Properties predicted by machine learning for known or invented materials (not calculations):

At the ML-r²SCAN level, La$_2$Co$_4$CuSb$_3$ (P$\bar{4}$m2) shows an absorption cross section per particle volume (C$_{abs}$/V) for a small sphere immersed in water, 700 to 1350 nm of 5.79 μm²/μm³.

At the ML-r²SCAN level, ThPdAs$_2$ (Cmcm) shows an absorption cross section per particle volume (C$_{abs}$/V) for a small sphere immersed in water, 700 to 1350 nm of 5.55 μm²/μm³.

At the ML-r²SCAN level, YScCu$_2$ (P4/mmm) shows an absorption cross section per particle volume (C$_{abs}$/V) for a small sphere immersed in water, 700 to 1350 nm of 7.82 μm²/μm³.

According to ML-r²SCAN, Ni$_2$BPd (P6$_3$/mmc) has an absorption cross section per particle volume (C$_{abs}$/V) for a small sphere immersed in water, 700 to 1350 nm of 4.43 μm²/μm³.

According to ML-r2SCAN+rVV10, La$_2$YHfAs$_4$ (P2/m) has an absorption cross section per particle volume (C$_{abs}$/V) for a small sphere immersed in water, 700 to 1350 nm of 5.94 μm²/μm³.

According to ML-r²SCAN, Nb$_{12}$Ga$_{12}$Ni$_5$Sn$_6$ (P6$_4$22) has an absorption cross section per particle volume (C$_{abs}$/V) for a small sphere immersed in water, 700 to 1350 nm of 3.86 μm²/μm³.

At the ML-r²SCAN level, PtNb5Re6 (Immm) shows an absorption cross section per particle volume (C$_{abs}$/V) for a small sphere immersed in water, 700 to 1350 nm of 3.42 μm²/μm³.

At the ML-r²SCAN level, ScCo$_2$B$_3$ (Cmcm) shows an absorption cross section per particle volume (C$_{abs}$/V) for a small sphere immersed in water, 700 to 1350 nm of 4.18 μm²/μm³.

At the ML-r²SCAN level, SrSc$_5$N$_6$ (C2/m) shows an absorption cross section per particle volume (C$_{abs}$/V) for a small sphere immersed in water, 700 to 1350 nm of 12.1 μm²/μm³.

According to ML-r²SCAN, MgZrIn (P6$_3$/mmc) has an absorption cross section per particle volume (C$_{abs}$/V) for a small sphere immersed in water, 700 to 1350 nm of 5.10 μm²/μm³.

At the ML-r²SCAN level, Nb4CuNi4Rh3Au4 (Amm2) shows an absorption cross section per particle volume (C$_{abs}$/V) for a small sphere immersed in water, 700 to 1350 nm of 2.83 μm²/μm³.

At the ML-r²SCAN level, Ti$_7$Ge$_4$As$_4$Ru$_6$ (I4/m) shows an absorption cross section per particle volume (C$_{abs}$/V) for a small sphere immersed in water, 700 to 1350 nm of 4.18 μm²/μm³.

According to ML-r²SCAN, TiWN3 (Cm) has an absorption cross section per particle volume (C$_{abs}$/V) for a small sphere immersed in water, 700 to 1350 nm of 5.31 μm²/μm³.

At the ML-r²SCAN level, La$_2$MgPd$_2$ (C2/c) shows an absorption cross section per particle volume (C$_{abs}$/V) for a small sphere immersed in water, 700 to 1350 nm of 5.31 μm²/μm³.

At the ML-r²SCAN level, Y$_2$Hg$_3$Ga (Pmm2) shows an absorption cross section per particle volume (C$_{abs}$/V) for a small sphere immersed in water, 700 to 1350 nm of 6.00 μm²/μm³.

At the ML-r²SCAN level, In$_2$Si (P2$_1$/m) shows an absorption cross section per particle volume (C$_{abs}$/V) for a small sphere immersed in water, 700 to 1350 nm of 3.05 μm²/μm³.